Machine-learning estimates, not calculations

surrogate r2SCAN predicts that interstitial Ni diffusion in SiC (F-43m) (3C, charge +2) has an activation energy for migration of 2.84 eV.
ML-HSE06 predicts that I on interstitial sites with charge +1 in TiO2 (rutile) has a kinetic barrier to long-range diffusion of 1.11 eV.